Formula & Space group & System & Method & Remark & Result \\
\hline
Hf3Si2 on InGaP2(110) & - & - & ML-r2SCAN & - & areal energy density of the interface 0.43 J/m² \\
amorphous Hf90Si10 oxynitride with 17% N & - & - & ML-r2SCAN+rVV10 & a learned potential made the glass & density ρ 9.07 g/cm3 \\
SrZn2InGe & I4mm & - & ML-r2SCAN & - & estimated band gap 0.00 eV \\
bilayer ZrTeS & - & - & ML-r2SCAN+rVV10 & this method failed a lab check & work of separation 0.283 J/m² \\
CuCrSiO6 & Pc & - & ML-r2SCAN+U & - & shear modulus 56 GPa \\
CuCd2BSe4 & I-4 & - & ML-HSE06+D3 & - & ε(0) 10.0 \\
hexagonal CsHoTe$_{2}$(0001) & #194 & - & ML-r2SCAN+rVV10 & 4f levels left out & E$_{vac}$ − E$_{VBM}$ 1.58 eV \\
a-Zr-Ti-O-N (cation ratio Zr:Ti = 69:31, N/(N+O) = 0.32) & - & - & ML-r2SCAN+rVV10 & a learned potential made the glass & modulus of elasticity in tension 151 GPa \\
AgCuCaSiTe4 & I-4 & Cu on Ca's site & ML-r2SCAN+rVV10 with HSE06 band edges & further charges may be stable & (0/1-) CTL above the VBM 0.10 eV \\
P63/mcm Mn5Ge3(0001) on Pnma MoO3(100) & - & - & ML-r2SCAN+rVV10 & this method failed a lab check & work of separation 1.69 J/m² \\
orthorhombic RbLiAm$_{2}$O$_{4}$ & #63 & - & ML-HSE06 & - & estimated band gap 1.85 eV \\
GaSb$_{0.0625}$P$_{0.9375}$/Mg$_{0.125}$Zn$_{0.875}$S heterojunction, coherently strained to (001)-oriented InP & - & - & ML-HSE06 + SOC & this method failed a lab check & E$_{c}$(Zn$_{0.875}$Mg$_{0.125}$S) - E$_{c}$(GaP$_{0.9375}$Sb$_{0.0625}$) 0.27 eV \\
a-Hf-Al-O-N (cation ratio Hf:Al = 93:7, N/(N+O) = 0.14) & - & - & ML-r2SCAN+rVV10 & a learned potential made the glass & density ρ 9.39 g/cm3 \\
GaAsSe2S2 & C2 & - & ML-r2SCAN+rVV10 & - & electron effective mass m* 0.69 m₀ \\
orthorhombic Sr$_{3}$La$_{5}$In$_{4}$Te$_{3}$O$_{9}$ & #25 & - & ML-r2SCAN+rVV10 & - & formation energy per atom -2.64 eV per atom \\
orthorhombic Ta$_{3}$Nb$_{5}$Pd$_{16}$Pt$_{6}$ & #47 & - & ML-r2SCAN & - & shear modulus 91 GPa \\
a-Si-Al-O-N (cation ratio Si:Al = 74:26, N/(N+O) = 0.5) & - & - & ML-r2SCAN+rVV10 & a learned potential made the glass & density ρ 2.86 g/cm3 \\
monoclinic Rb$_{2}$V$_{3}$CF$_{12}$ & #11 & - & ML-HSE06 & - & estimated band gap 2.18 eV \\
P213 RhSi(110) on P3221 SiO2(01-11), fit 2 & - & - & ML-r2SCAN+rVV10 & this method failed a lab check & work of separation 1.46 J/m² \\
LiMg6Cu2B3S12 & I-4 & - & an ML model of an optimally tuned hybrid with spin-orbit coupling & - & estimated band gap 4.12 eV \\
orthorhombic La$_{2}$GaPo & #63 & - & ML-HSE06 & - & estimated band gap 0.00 eV \\
LaCd2 & P6/mmm & - & ML-r2SCAN & - & compression modulus 49.7 GPa \\
monoclinic ZnBe$_{7}$O$_{8}$ & #5 & - & ML-r2SCAN and HSE06 & - & high-frequency dielectric constant ε$_{∞}$ 3.01 \\
trigonal Co$_{5}$Se$_{3}$Br$_{2}$Cl$_{3}$O$_{2}$ & #156 & - & ML-r2SCAN+rVV10 & - & electron effective mass m* 1.46 m₀ \\
orthorhombic Lu$_{2}$NiSi$_{6}$ & #65 & - & ML-r2SCAN & - & estimated band gap 0.00 eV \\
a-As–Sb–Te–S (15 at.% As, 24 at.% Sb, 54 at.% Te and 7 at.% S) & - & - & ML-r2SCAN+D3 & a learned potential made the glass & energy of formation 0.02 eV per atom \\
Ca2PtSnO6 & P21/c & N on O's site & ML-HSE06 & further charges may be stable & (0/1-) CTL above the VBM 1.82 eV \\
triclinic TlAg$_{16}$Al$_{15}$Se$_{24}$S$_{8}$ & #1 & - & ML-HSE06 & - & estimated band gap 1.97 eV \\
triclinic BaTi$_{2}$(P$_{2}$O$_{7}$)$_{2}$ & #2 & - & ML-r2SCAN+U & - & effective mass (holes) 14.9 m₀ \\
amorphous In57Sn16La14Ge13 oxide & - & - & ML-r2SCAN+rVV10 & a learned potential made the glass & formation energy E$_{f}$ -2.04 eV per atom \\
C24H28Co2 & P21 & - & ML-r2SCAN+rVV10 & - & formation energy per atom 0.01 eV per atom \\
trigonal K$_{4}$Rb$_{4}$Cu$_{8}$SbAs$_{7}$ & #164 & - & ML-r2SCAN+rVV10 & - & formation energy per atom -0.42 eV per atom \\